Neural-network predictions for real and hypothetical materials (not calculations):

ML-r2SCAN run on largely disordered Ni3Zr/HfSiO4 stack, with 2 O/nm² at the interface (remark: a learned potential made the glass) finished: W_sep (unrelaxed) = 2.51 J m-2
ML-r2SCAN run on crystalline NbTaN2/HfSiO4 stack (remark: a learned potential made the glass) finished: W_sep (unrelaxed) = 0.75 J m-2
ML-r2SCAN run on Sr3Ir/SiO2 stack (remark: a learned potential made the glass) finished: W_sep (unrelaxed) = 2.38 J m-2
ML-r2SCAN run on crystalline ZnNbN2 on amorphous HfO2 with 7 O/nm² between them (remark: a learned potential made the glass) finished: W_sep (unrelaxed) = 4.10 J m-2
ML-r2SCAN run on crystalline W3RhN4/Al2O3 stack, with 4.5 O/nm² at the interface (remark: a learned potential made the glass) finished: W_sep (unrelaxed) = 3.19 J m-2
ML-r2SCAN run on SnAl on amorphous HfO2 (remark: a learned potential made the glass) finished: W_sep (unrelaxed) = 1.53 J m-2
ML-r2SCAN run on crystalline TaMnN2/HfO2 stack (remark: a learned potential made the glass) finished: W_sep (unrelaxed) = 2.15 J m-2
ML-r2SCAN run on largely disordered La3Hf/ZrO2 stack (remark: a learned potential made the glass) finished: W_sep (unrelaxed) = 4.37 J m-2
ML-r2SCAN run on Mn3Ta/ZrO2 stack, with 4.5 O/nm² at the interface (remark: a learned potential made the glass) finished: W_sep (unrelaxed) = 3.30 J m-2
ML-r2SCAN run on Hf3Ca/HfO2 stack (remark: a learned potential made the glass) finished: W_sep (unrelaxed) = 3.05 J m-2
ML-r2SCAN run on Ru3Ga/Al2O3 stack (remark: a learned potential made the glass) finished: W_sep (unrelaxed) = 1.19 J m-2
ML-r2SCAN run on crystalline W3YN4/Al2O3 stack, with 4.5 O/nm² at the interface (remark: a learned potential made the glass) finished: W_sep (unrelaxed) = 3.53 J m-2
ML-r2SCAN run on PtPd/ZrO2 stack (remark: a learned potential made the glass) finished: W_sep (unrelaxed) = 1.33 J m-2
ML-r2SCAN run on BiW/HfO2 stack (remark: a learned potential made the glass) finished: W_sep (unrelaxed) = 0.20 J m-2
ML-r2SCAN run on Sn3Si on amorphous Al2O3 (remark: a learned potential made the glass) finished: W_sep (unrelaxed) = 0.65 J m-2
ML-r2SCAN run on largely disordered PtTi/Al2O3 stack, with 4.5 O/nm² at the interface (remark: a learned potential made the glass) finished: W_sep (unrelaxed) = 3.17 J m-2
ML-r2SCAN run on MnMo/Al2O3 stack (remark: a learned potential made the glass) finished: W_sep (unrelaxed) = 2.36 J m-2
ML-r2SCAN run on Fe3Be/HfSiO4 stack (remark: a learned potential made the glass) finished: W_sep (unrelaxed) = 1.77 J m-2
ML-r2SCAN run on crystalline NbZr/Al2O3 stack (remark: a learned potential made the glass) finished: W_sep (unrelaxed) = 3.66 J m-2
ML-r2SCAN run on Be3Sc/ZrO2 stack (remark: a learned potential made the glass) finished: W_sep (unrelaxed) = 3.89 J m-2
ML-r2SCAN run on Ru3Sb on amorphous HfO2 (remark: a learned potential made the glass) finished: W_sep (unrelaxed) = 0.54 J m-2
ML-r2SCAN run on crystalline Ti3Si on amorphous ZrO2 (remark: a learned potential made the glass) finished: W_sep (unrelaxed) = 4.41 J m-2
ML-r2SCAN run on LuV/Al2O3 stack, with 7 O/nm² at the interface (remark: a learned potential made the glass) finished: W_sep (unrelaxed) = 2.84 J m-2
ML-r2SCAN run on crystalline TaSiC2/ZrO2 stack (remark: a learned potential made the glass) finished: W_sep (unrelaxed) = 1.97 J m-2